This document contains no calculations or measurements, only machine-learned estimates of what each named method would give. Some random noise has been added.

If ML-estimated HSE06 is used for Pd at an interstitial site held at a single Ge4V defect in Si, the resulting attachment energy (one extra neutral interstitial joining a neutral cluster, positive if bound) is about 3.1 eV.
In this work, the neutral-pair binding energy for the Y-on-Si substitution as a nearest neighbour of the S-on-Ge substitution in SiGe, ordered as zinc blende (the real alloy is random) at the ML-estimated HSE06 level is 3.2 eV.
With exchange and correlation described by ML-estimated HSE06, the total vacancy-dopant binding energy for a vacancy whose nearest neighbours include one Mg and two Sn in Si (remark: all defects neutral) is 3.7 eV.
In this work, the defect-defect binding energy for Ti on the Ge sublattice paired with one Te atom in place of a host Ge atom at nearest-neighbour distance in Ge (remark: all defects neutral) at the ML-estimated HSE06 level is about 1.3 eV.
Applied to the first-neighbour pair formed by Zr substituting for Ge and one Cr atom in an interstitial position in SiGe, ML-estimated HSE06 gives the complex binding energy (sum of the two neutral formation energies minus that of the neutral pair) as 1.3 eV.
System: one Hf atom in an interstitial position trapped by a vacancy decorated with four C on adjacent substitutional sites in germanium (remark: all defects neutral); functional: ML-estimated HSE06; stepwise interstitial binding energy: 6.8 eV.
According to ML-estimated HSE06, the pair binding energy for Sn on the Ge sublattice adjacent to substitutional Ca on the Ge site in SiGe, ordered as zinc blende (the real alloy is random) (remark: all defects neutral) equals about -0.2 eV.
